Calculated results with some random noise added

O diffusing interstitially in zinc blende BN (F4̄3m, cubic) (net charge 0) was studied in approximate DFT (r2SCAN), where its barrier to long-range migration in three dimensions equals 1.66 eV.
F on O's site next to Li on Ga's site in β-Ga2O3 (C2/m) was studied in approximate hybrid DFT (HSE06), where its pairing energy for F_O• + Li_Ga′ ⇌ (F_O-Li_Ga)× (energy released on pairing) equals 1.48 eV.
A Ga monovacancy complexed with a S-for-N substitution in GaN was studied in approximate hybrid DFT (HSE06) (remark: S_N–v_Ga can rearrange into a lower defect), where its pairing energy for S_N• + V_Ga× ⇌ (S_N-V_Ga)• (energy released on pairing) equals 1.82 eV.
Within approximate hybrid DFT (HSE06), an interstitial H atom complexed with a N-for-O substitution in MgO is found to have a pairing energy for N_O′ + Hᵢ′ ⇌ (N_O-Hᵢ)′′ (energy released on pairing) of -0.01 eV.
An interstitial Li atom complexed with a N-for-O substitution in alpha-quartz SiO₂ was studied in approximate hybrid DFT (HSE06), where its pairing energy for neutral pair from neutral constituents (energy released on pairing) equals 5.05 eV.
Within approximate DFT (r2SCAN), Ar migration by the interstitial mechanism in InGaZnO4 (P2/m) (ordered crystalline, charge 0) is found to have an E_mig along [0 1 0] of 0.85 eV.
Within approximate hybrid DFT (HSE06), In diffusing interstitially in AlN (triply positive) (remark: r2SCAN's barrier changed by +0.38 eV from the smaller supercell to the larger, so it may not be converged in the cell's size; In r2SCAN a form with the displaced host atom further from the guest, or the host further rearranged, lies up to 0.3 eV below the lowest compact form) is found to have a migration energy in the (0 0 1) plane of 1.82 eV.
Al migration by the interstitial mechanism in YF3 (Pnma) (orthorhombic, charge +3) was studied in approximate DFT (r2SCAN), where its E_mig along [0 1 0] equals 2.49 eV.
Within approximate hybrid DFT (HSE06), a C self-interstitial complexed with a Cl-for-C substitution in 4H-SiC (remark: Cl_C–C_i(+1) has rearranged away from the named sites) is found to have a pairing energy for Fermi level in the middle of the gap (energy released on pairing) of 2.99 eV.
An O monovacancy complexed with a N-for-O substitution in alpha-Al₂O₃ (R3̄c, rhombohedral) was studied in approximate hybrid DFT (HSE06), where its pairing energy for Fermi level in the middle of the gap (energy released on pairing) equals 0.8 eV.
An O monovacancy complexed with a La-for-Hf substitution in ordered Hf₀.₅Zr₀.₅O₂ (Pc, monoclinic) (long-range-ordered alloy) was studied in approximate hybrid DFT (HSE06), where its pairing energy for La_Hf′ + V_O′ ⇌ (La_Hf-V_O)′′ (energy released on pairing) equals 0.11 eV.
Within approximate hybrid DFT (HSE06), a P-for-Si substitution complexed with a B-for-Si substitution in sinoite (Si₂N₂O) (remark: some electrons of B_Si–P_Si(-4) may be the host's own; B_Si–P_Si(-4) may not be converged; the host may rearrange around B_Si–P_Si(-4)) is found to have a (-2/-4) transition level above the valence band of 6.37 eV.
A N-for-O substitution complexed with an Al-for-Y substitution in C-type Y₂O₃ was studied in approximate hybrid DFT (HSE06), where its (+4/+3) transition level above the valence band equals 1.02 eV.
An interstitial O atom complexed with C on a lattice site in Ge was studied in approximate hybrid DFT (HSE06), where its pairing energy for C_Ge× + Oᵢ× ⇌ (C_Ge-Oᵢ)× (energy released on pairing) equals 0.59 eV.
Within approximate hybrid DFT (HSE06), an interstitial H atom complexed with an interstitial H atom in CaF₂ (Fm3̄m, cubic) is found to have a (+2/0) transition level above the valence band of 3.83 eV.
Within approximate hybrid DFT (HSE06), a Zn monovacancy complexed with a N-for-Se substitution in ZnSe (remark: N_Se–v_Zn can rearrange into a lower defect) is found to have a pairing energy for N_Se′ + V_Zn′ ⇌ (N_Se-V_Zn)′′ (energy released on pairing) of 0.03 eV.
A Sr-for-Hf substitution complexed with a Mg-for-Hf substitution in ferroelectric orthorhombic HfO₂ was studied in approximate hybrid DFT (HSE06) (remark: the host may rearrange around Mg_Hf–Sr_Hf(-2)), where its pairing energy for Mg_Hf′′ + Sr_Hf× ⇌ (Mg_Hf-Sr_Hf)′′ (energy released on pairing) equals 1.08 eV.
Within approximate hybrid DFT (HSE06), Mg on In's site next to Si on In's site in bixbyite In2O3 (Ia-3) is found to have a (+1/0) donor level above the valence band of 1.11 eV.
Within approximate hybrid DFT (HSE06), Hf on Zr's site next to La on Zr's site in monoclinic ZrO2 (P21/c) (remark: the host may rearrange around Hf_Zr–La_Zr(+1)) is found to have a (+1/0) donor level above the valence band of 0.63 eV.
Ti migration by the interstitial mechanism in YOF (R-3m) (rhombohedral, charge +4) was studied in approximate DFT (r2SCAN) (remark: r2SCAN's barrier changed by +0.55 eV from the smaller supercell to the larger, so it may not be converged in the cell's size; In r2SCAN a form with the displaced host atom further from the guest, or the host further rearranged, lies up to 0.8 eV below the lowest compact form; In r2SCAN the search met a form with two or more host atoms on other elements' sites, 3.5 eV under the path's top; The r2SCAN search in 96 sites also met a path whose top is at only about 2.0 eV), where its migration energy in the (0 0 1) plane equals 2.45 eV.
S on Si's site next to Zn on Si's site in diamond cubic Si (Fd-3m) was studied in approximate hybrid DFT (HSE06), where its (+1/0) donor level above the valence band equals -0.19 eV.
Within approximate DFT (r2SCAN), He diffusing interstitially in Ag is found to have a barrier to long-range migration in three dimensions of 0.33 eV.
A Cu monovacancy complexed with a Mg-for-Cu substitution in cuprite (Cu₂O) was studied in approximate hybrid DFT (HSE06) (remark: the host may rearrange around v_Cu(0)), where its pairing energy for neutral pair from neutral constituents (energy released on pairing) equals 3.25 eV.
Within approximate DFT (r2SCAN), C diffusing interstitially in ordered zinc blende Si₀.₅Ge₀.₅ (F4̄3m, cubic) (net charge 0) is found to have a barrier to long-range migration in three dimensions of 0.58 eV.
Within approximate DFT (r2SCAN), P diffusing interstitially in ZnTe (singly positive) is found to have a barrier to long-range migration in three dimensions of 0.9 eV.
A Sn-for-Ga substitution complexed with antisite Ga on the As sublattice in GaAs was studied in approximate hybrid DFT (HSE06) (remark: Ga_As–Sn_Ga(+1) can rearrange into a lower defect; Ga_As–Sn_Ga(0) can rearrange into a lower defect), where its (+1/0) donor level above the valence band equals 0.33 eV.
Within approximate hybrid DFT (HSE06), an As monovacancy complexed with a Be-for-Al substitution in AlAs is found to have a (+2/0) transition level above the valence band of 0.14 eV.
Pd diffusing interstitially in zircon-type HfSiO₄ (I4₁/amd, tetragonal) (net charge 0) was studied in approximate DFT (r2SCAN), where its E_mig along [0 0 1] equals 0.42 eV.
Within approximate hybrid DFT (HSE06), Se on S's site next to Ti on Mo's site in 2H-MoS2 (P63/mmc) is found to have a pairing energy for Se_S× + Ti_Mo′′ ⇌ (Se_S-Ti_Mo)′′ (energy released on pairing) of -0.22 eV.
Within approximate hybrid DFT (HSE06), an interstitial H atom complexed with a Cd monovacancy in CdTe is found to have a pairing energy for neutral pair from neutral constituents (energy released on pairing) of 1.7 eV.
A W monovacancy complexed with a Re-for-W substitution in 2H-WSe₂ was studied in approximate hybrid DFT (HSE06) (remark: at or just beyond a band edge in HSE06), where its (+1/0) donor level above the valence band equals 0.05 eV.